crystal  space group  functional  conduction-band effective mass [mₑ]
cubic K4HF3  Pm-3m  ML-r2SCAN meta-GGA  0.91
triclinic Cr7Sr8TeO32  P1  ML-r2SCAN meta-GGA  18.2